Estimates for ideal, clean interfaces

{"compound": "MnF2(100) [P42/mnm]/CaZnF4(112) [I41/a]", "method": "ML-predicted r²SCAN+rVV10", "ideal work of separation (W_sep) [J m⁻²]": 0.85}
{"compound": "P63/mmc PtSb(10-10) on Pnma NaMgF3(010)", "method": "ML-predicted r²SCAN+rVV10", "remark": "this method failed a lab check: work of separation", "ideal work of separation (W_sep) [J m⁻²]": 0.26}
{"compound": "MoGe2(001) [Pnma]/CuAl(11-2) [C2/m]", "method": "ML-predicted r²SCAN+rVV10", "ideal work of separation (W_sep) [J m⁻²]": 3.26}
{"compound": "ErSb(100) [Fm-3m]/CdSnAs2(100) [I-42d]", "method": "ML-predicted r²SCAN+rVV10", "remark": "this method failed a lab check: work of separation", "ideal work of separation (W_sep) [J m⁻²]": 0.71}
{"compound": "P-6m2 WN(10-10) on P63/mmc Hf2S(0001)", "method": "ML-predicted r²SCAN+rVV10", "ideal work of separation (W_sep) [J m⁻²]": 4.33}
{"compound": "MoP(10-10) [P-6m2]/NbRh3(100) [Pm-3m]", "method": "ML-predicted r²SCAN+rVV10", "ideal work of separation (W_sep) [J m⁻²]": 4.36}
{"compound": "TaIr3(100) [Pm-3m]/K2MgH4(001) [I4/mmm]", "method": "ML-predicted r²SCAN+rVV10", "remark": "this method failed a lab check: work of separation", "ideal work of separation (W_sep) [J m⁻²]": 1.37}
{"compound": "Ti3Se4(11-20) [P63/m]/Ni2In3(10-10) [P-3m1]", "method": "ML-predicted r²SCAN+rVV10", "ideal work of separation (W_sep) [J m⁻²]": 1.02}
{"compound": "Zr2InN(0001) [P63/mmc]/FeP2(010) [Pnnm]", "method": "ML-predicted r²SCAN+rVV10", "remark": "this method failed a lab check: work of separation", "ideal work of separation (W_sep) [J m⁻²]": 3.87}
{"compound": "K2Pt(110) [Fm-3m]/SiC(110) [F-43m]", "method": "ML-predicted r²SCAN+rVV10", "ideal work of separation (W_sep) [J m⁻²]": 1.54}
{"compound": "Al(100) [Fm-3m]/CdCN2(01-12) [R-3m]", "method": "ML-predicted r²SCAN+rVV10", "remark": "this method failed a lab check: work of separation", "ideal work of separation (W_sep) [J m⁻²]": 0.72}
{"compound": "BaNiF6(10-10) [R-3m]/CaMoO4(112) [I41/a]", "method": "ML-predicted r²SCAN+rVV10", "ideal work of separation (W_sep) [J m⁻²]": 0.63}
{"compound": "TiTe2(0001) [P-3m1]/HfB2(0001) [P6/mmm]", "method": "ML-predicted r²SCAN+rVV10", "ideal work of separation (W_sep) [J m⁻²]": 2.22}
{"compound": "BaPd(010) [Cmcm]/Ni3P(110) [I-4]", "method": "ML-predicted r²SCAN+rVV10", "ideal work of separation (W_sep) [J m⁻²]": 1.59}
{"compound": "C(0001) [P63/mmc]/Ba3W2O9(11-20) [R-3c]", "method": "ML-predicted r²SCAN+rVV10", "remark": "this method failed a lab check: work of separation", "ideal work of separation (W_sep) [J m⁻²]": 0.37}
{"compound": "Hf3AlN(010) [Cmcm]/WP2(010) [Cmc21]", "method": "ML-predicted r²SCAN+rVV10", "ideal work of separation (W_sep) [J m⁻²]": 3.47}
{"compound": "R-3m RbDyS2(0001) on R3m InSe(0001)", "method": "ML-predicted r²SCAN+rVV10", "ideal work of separation (W_sep) [J m⁻²]": 0.25}
{"compound": "CaWO4(101) [I41/a]/YCuS2(100) [Pnma]", "method": "ML-predicted r²SCAN+rVV10", "ideal work of separation (W_sep) [J m⁻²]": 0.68}
{"compound": "Ca(001)–Si-terminated CoSi(111) (FeSi type) interface", "method": "ML-predicted r²SCAN+rVV10", "remark": "this method has passed no lab check, and failed one on pairs that react", "separation work [J m⁻²]": 2.67}
{"compound": "PdCoO2(0001) [R-3m]/Hf(0001) [P63/mmc]", "method": "ML-predicted r²SCAN+rVV10", "ideal work of separation (W_sep) [J m⁻²]": 6.2}
{"compound": "NbIr3(110) [Pm-3m]/C(0001) [P63/mmc]", "method": "ML-predicted r²SCAN+rVV10", "ideal work of separation (W_sep) [J m⁻²]": 0.99}
{"compound": "Ti4O5(101) [I4/m]/Nb3Se4(10-10) [P63/m]", "method": "ML-predicted r²SCAN+rVV10", "ideal work of separation (W_sep) [J m⁻²]": 1.72}
{"compound": "Ir3Ge7(110) [Im-3m]/Li(110) [Im-3m]", "method": "ML-predicted r²SCAN+rVV10", "ideal work of separation (W_sep) [J m⁻²]": 2.39}
{"compound": "Nb(110) on Mo2N(001) (anti-anatase structure)", "method": "ML-predicted r²SCAN+rVV10", "remark": "this method has passed no lab check, and failed one on pairs that react", "separation work [J m⁻²]": 4.13}
{"compound": "Pm-3m YbIn(100) on C2/c LaNbO4(110)", "method": "ML-predicted r²SCAN+rVV10", "remark": "this method failed a lab check: work of separation", "ideal work of separation (W_sep) [J m⁻²]": 1.09}
{"compound": "PtTe(0001) [R-3m]/CuInSe2(101) [I-42d]", "method": "ML-predicted r²SCAN+rVV10", "remark": "this method failed a lab check: work of separation", "ideal work of separation (W_sep) [J m⁻²]": 0.39}
{"compound": "Ni3Se2(01-12) [R32]/Co2FeAl(100) [Fm-3m]", "method": "ML-predicted r²SCAN+rVV10", "ideal work of separation (W_sep) [J m⁻²]": 2.58}
{"compound": "Ce(111) on SiO2(001) (α-cristobalite structure)", "method": "ML-predicted r²SCAN+rVV10", "remark": "this method failed a lab check: a work of adhesion's change between two substrates", "separation work [J m⁻²]": 2.83}
{"compound": "RbO(001) [Immm]/BAs(110) [F-43m]", "method": "ML-predicted r²SCAN+rVV10", "ideal work of separation (W_sep) [J m⁻²]": 0.35}
{"compound": "ScPt(110) [Pm-3m]/TaTe4(100) [P4/mcc]", "method": "ML-predicted r²SCAN+rVV10", "ideal work of separation (W_sep) [J m⁻²]": 1.22}
{"compound": "ErAs(100) [Fm-3m]/Fe3O4(110) [Fd-3m]", "method": "ML-predicted r²SCAN+rVV10", "ideal work of separation (W_sep) [J m⁻²]": 2.03}
{"compound": "FeCo(110) [Pm-3m]/LiPd(10-10) [P-6m2]", "method": "ML-predicted r²SCAN+rVV10", "ideal work of separation (W_sep) [J m⁻²]": 3.77}